Neural-network predictions for materials that may not exist:

ML-DFT-r2SCAN gives the calcium palladium platinum phosphide Ca2Pd2Pt2P3 (I-4m2, #119) (remark: probably metallic, and in good metals electrons carry most of the heat) an amorphous limit of the lattice thermal conductivity of 0.78 W m⁻¹ K⁻¹.
ML-r²SCAN+rVV10 predicts that the manganese zirconium telluride MnZrTe2 (C2/m, #12) has a magnetization of 0.00 T.
ML-DFT-r2SCAN gives Ni5TeGa (P4/mmm, #123) a universal anisotropy of 0.8.
ML-r²SCAN+rVV10 predicts that In2GeSiTe4 (Fmm2, #42) has a reflectance at a wavelength of 633 nm of 47 %.